Provenance: each value below was estimated by a machine-learned model emulating the named method, and none was calculated or measured. Some random noise has been added.

The dopant segregation energy (positive if the dopant prefers the semiconductor interior to every interface site) that ML-r2SCAN assigns to the In_Ge substitutional defect at the interface of Ge(001) with an overlayer of LaSi2 (ThSi2 type) (remark: an idealized interface) is -1.3 eV.
In the ML-r2SCAN description of interstitial S at the junction of amorphous Y0.8Al0.2O1.5 and Si(001) (remark: an idealized interface; a learned potential made the glass), the dopant segregation energy (positive if the dopant prefers the semiconductor interior to every interface site) is -2.83 eV.
The solute segregation energy (energy with the dopant at its preferred interface site less that with it in the semiconductor) obtained with ML-r2SCAN for a single Pt interstitial located at the SiGe(001)/YSn3 boundary (remark: an idealized interface) is -3.2 eV.
In the ML-r2SCAN description of one Ge atom in place of a host Si atom placed at the Pd2Ge-on-Si(111) interface (remark: an idealized interface), the segregation energy (best interface site versus semiconductor bulk, negative values favour pile-up) is about 0.2 eV.
At the ML-r2SCAN level, the minimum segregation energy (interface minus semiconductor interior, at the most favourable site) for the VIr3/SiGe(110) interface with one Ga atom in place of a host Si atom (remark: an idealized interface) is -0.4 eV.
In the case of one As atom in place of a host Si atom at the Si(111) face beneath a layer of Yb (remark: an idealized interface), the best-site segregation energy (interface minus semiconductor interior) from ML-r2SCAN is about -1.2 eV.
The predicted bulk-to-interface transfer energy (dopant energy at the best interface site minus that in the semiconductor) for interstitial Co at the plane of contact between Ir2Si (Co2Si type) and Ge(111) (remark: an idealized interface), using ML-r2SCAN, is -2.3 eV.
Method: ML-r2SCAN; property: minimum segregation energy (interface minus semiconductor interior, at the most favourable site); structure: one Mn atom in an interstitial position at the plane of contact between Er5Si3 and SiGe(001) (remark: an idealized interface); value: -2.20 eV.
The ML-r2SCAN data give the segregation energy (energy change on moving the dopant from inside the semiconductor to its most stable interface site) for the Fe interstitial located at the Ge(001)/amorphous TiZrO4 boundary (remark: an idealized interface; a learned potential made the glass) as -1.4 eV.
The entry for B substituting for Si at the plane of contact between ZrW2 (relaxed from COD 1540828) and Si(001) (remark: an idealized interface) records the ML-r2SCAN dopant segregation energy as about -1.1 eV.
When Bi substituting for Si at the Si(001) face beneath a layer of PdGe (remark: an idealized interface) is treated with ML-r2SCAN, the segregation energy (dopant energy at the best interface site minus that inside the semiconductor) is -1.1 eV.
Property: dopant segregation energy (positive if the dopant prefers the semiconductor interior to every interface site); system: substitutional Te on the Si site sitting between the ZrCr2 film and the Si(001) surface (remark: an idealized interface); ML-r2SCAN value: -1.2 eV.
